# Learned estimates of DFT results for known or invented materials (not first-principles results)

| compound | symmetry | case | theory | result |
|---|---|---|---|---|
| selenium trioxide (SeO3) | Pnma, #62 | at 300 K | ML-r²SCAN+rVV10 | median free path (heat carriers) 19.8 nm |
| Sr9Nd3Sn12Ge11Ru2 | R3m, #160 | - | ML-r²SCAN | resistivity times mean free path along worst axis 93 ×10⁻¹⁶ Ω m² |
| V17ULi2Se18 | Pmmm, #47 | - | ML-r²SCAN | lowest plasma frequency 0.35 eV |
| Cu5Fe4Re | P4/mmm, #123 | neutral Cu-site vacancy, Cu-rich | ML-r²SCAN | change of net moment 0.34 μB |